Rough figures, taken from calculations and perturbed at random.

According to approximate r2SCAN+rVV10 with HSE06 band edges, the band offset VBM(PtSSe) − VBM(InSe) for a bilayer with InSe on top of PtSSe (remark: this method failed a lab check: barrier for holes) equals 0.6 eV.
For a bilayer with WSTe on top of W<sub>0.5</sub>Mo<sub>0.5</sub>S<sub>2</sub> (remark: this method failed a lab check: barrier for holes), approximate r2SCAN+rVV10 with HSE06 band edges gives the band offset VBM(Mo<sub>0.5</sub>W<sub>0.5</sub>S<sub>2</sub>) − VBM(WSTe) as -2.09 eV.
Here the band offset VBM(BiBrTe) − VBM(CaI<sub>2</sub>) for a bilayer with CaI<sub>2</sub> on top of BiBrTe (remark: this method failed a lab check: barrier for holes) is given by approximate r2SCAN+rVV10 with HSE06 band edges as 1.1 eV.
Approximate r2SCAN+rVV10 with HSE06 band edges predicts the band offset VBM(ZrNI) − VBM(CaFI) for CaFI on ZrNI (remark: this method failed a lab check: barrier for holes) to be about 1.68 eV.
